Estimates, from a fitted model

Columns: ML-estimated lattice constant c [Angstrom]; ML-estimated bulk modulus [GPa]
tetragonal MnCdSn (P4/nmm, no. 129) is 6.7 49.6
hexagonal CrPdAs (P-62m, no. 189) is 3.83 112
hexagonal Cs3Zr2Cl9 (P63/mmc, no. 194) is 12.0 13.9
tetragonal CeAlSi0.05Sn0.95 (I41md, no. 109) is 15.2 72
hexagonal LaAlTl (P-62m, no. 189) is 6.2 60
tetragonal LiRuRh4 (I4/mcm, no. 140) is 6.7 211
trigonal Ta2.4Mn0.6I4Br4 (P-3m1, no. 164) is 12.9 19.7
hexagonal La(HSe)3 (P63/m, no. 176) is 5.9 25.7
P-31c LiInV2Se6 is 12.2 38.1
hexagonal ErN6Sn6 (P6/mmm, no. 191) is 9.9 91
tetragonal Ca4As2S (I4/mmm, no. 139) is 15.4 51
tetragonal CrSrP (I41md, no. 109) is 9.2 61
rhombohedral AuBr12Ho7 (R-3, no. 148) is 13.8 25.5
tetragonal CeNi4Ge2 (P42/mnm, no. 136) is 5.3 133
R-3 TiO3 is 8.2 81
P-6 Nd2Mn3Ag9P7 is 4.25 90
P4/mbm Rb3H5Pd0.5Zn0.5 is 8.1 14.5
hexagonal Tb3Mg2Mn3Si (P-62m, no. 189) is 4.60 63
trigonal Hf(LiN)2 (P-3m1, no. 164) is 5.5 129
tetragonal MgCoSn (P4/nmm, no. 129) is 6.5 74
tetragonal Li2CaHfO4 (I-42m, no. 121) is 7.3 104
tetragonal TiAg0.99Cd0.01Hg2 (P4/mmm, no. 123) is 5.2 97
hexagonal Ce2B3Br (P63/mmc, no. 194) is 9.5 91
hexagonal KCrBr3 (P63/mmc, no. 194) is 8.7 15.7
hexagonal Nb2N0.9Sn0.1C (P63/mmc, no. 194) is 15.0 283
hexagonal EuScP (P63/mmc, no. 194) is 11.8 59
P42/mnm FeN2.62Al0.38 is 7.0 145
hexagonal NbSnO2 (P63/mmc, no. 194) is 13.6 124
P4/mbm Nd2SrGe2 is 6.5 55
tetragonal Cr3SiN (P-421m, no. 113) is 5.4 203
hexagonal TmGe6Rh6 (P6/mmm, no. 191) is 6.2 175
trigonal Ba1.73Sr1.27CuTa2O9 (P-3m1, no. 164) is 8.7 130